Within ML-r²SCAN+rVV10, RbBe$_{8}$Sb$_{5}$H$_{2}$O$_{4}$ (P-3, No. 147) is found to have a predicted band gap E$_{g}$ of 0.34 eV.
C$_{4}$H$_{9}$NO$_{4}$S (Pc, No. 7) was studied in ML-r²SCAN+rVV10, where its predicted band gap E$_{g}$ equals 5.67 eV.
WPd$_{2}$Ni$_{9}$ (R3m, No. 160) was studied in ML-DFT (r2SCAN), where its predicted band gap E$_{g}$ equals 0.00 eV.
Within ML-r²SCAN+rVV10, ZnGa2TeO6 (P42/mnm) is found to have a predicted band gap E$_{g}$ of 2.72 eV.
Th$_{2}$Au$_{3}$ (P4/mbm, No. 127) was studied in ML-DFT (r2SCAN), where its predicted band gap E$_{g}$ equals 0.00 eV.
Si$_{8}$Mo$_{2}$H$_{20}$SBr$_{8}$O$_{5}$ (Cc, No. 9) was studied in ML-r²SCAN+rVV10, where its predicted band gap E$_{g}$ equals 1.86 eV.
Within ML-r²SCAN+rVV10, Cu$_{6}$TaVTe$_{8}$ (P-4m2, No. 115) is found to have a predicted band gap E$_{g}$ of 0.81 eV.
Within ML-DFT (r2SCAN), AuVSe2 (Fm-3m) is found to have a predicted band gap E$_{g}$ of 0.00 eV.
Within ML-DFT (r2SCAN), IrY$_{2}$In$_{6}$ (P6/mmm, No. 191) is found to have a predicted band gap E$_{g}$ of 0.00 eV.
KNaBeTe (P2/c, No. 13) was studied in ML-r²SCAN+rVV10, where its predicted band gap E$_{g}$ equals 1.39 eV.
KLiS (P4/nmm, No. 129) was studied in ML-r²SCAN+rVV10, where its predicted band gap E$_{g}$ equals 3.76 eV.
Within ML-DFT (r2SCAN), PdIn$_{2}$WO$_{4}$ (P4$_{2}$/nmc, No. 137) is found to have a predicted band gap E$_{g}$ of 0.00 eV.